Neither calculated nor measured, every value below is a machine-learned model's estimate of what the named method would find. Some random noise has been added.

In this work, the best-site segregation energy (interface minus semiconductor interior) for amorphous Sn0.6Zn0.4O1.6 on Si(001) with the S interstitial at the interface (remark: an idealized interface; a learned potential made the glass) at the ML-estimated r2SCAN level is -2.0 eV.
For an overlayer of Mo(110) on ζ-Fe2N-type Mo2C(101) with 3.5 atoms of P per square nanometre at the buried interface (remark: this method has passed no lab check, and failed one on pairs that react), the relaxed work of separation at the ML-estimated r2SCAN+rVV10 level of theory is about 4.0 J/m².
The predicted association energy (energy released on pairing, with all species neutral) for interstitial Ti immediately neighbouring Sb at a site normally held by Sr in SrTiO3 (I4/mcm), using ML-estimated HSE06, is 1.82 eV.
For a vacant site bordered by one Si and two N in substitutional positions in germanium, ML-estimated HSE06 gives the total neutral-cluster binding energy as about 3.5 eV.
